Surrogate-model predictions

formula  method  remark  work of separation [J/m2]
Ir(001) coating on fluorite-type CaF$_{2}$(110)  ML-estimated r²SCAN+rVV10  this method failed a lab check: a work of adhesion's change between two substrates  0.65